Estimates, from a fitted model

compound | ML-estimated direct gap [eV]
Cd0.65Zn0.35O: 2.27
AgInI4 (Fd-3m): 2.41
Ge0.97Cu0.03: 0.77
EuHo3BN5: 1.38
Eu0.72Y0.28B3S4 (Pm-3n, cubic): 1.77
Na6Ho3BiS9: 2.94
Pb0.5Sr0.5Ti0.99Mn0.01O3: 3.51
BaHfF6: 10.29
MgBi2B2O7: 3.88
Sb2S5: 1.93
Sn0.97Mg0.03Te (R3m, rhombohedral): 0.13
Cd0.8Fe0.2Cu2SiS4: 2.53
Te3Sb4Zn3Se6: 1.06
Mg2BiO4: 1.96
CeNF: 2.76
YbGe2S4: 1.28
KScZrS4: 2.21
SrGeP2: 1.77
KCa0.99Tm0.01Cl0.75Br2.25: 6.64
CdAg2S2: 1.60
BiS0.49Se0.51I: 1.44
K2.55Cs0.45N: 1.15
CdSi3As3: 1.65
MnSe1.4Te0.6: 1.06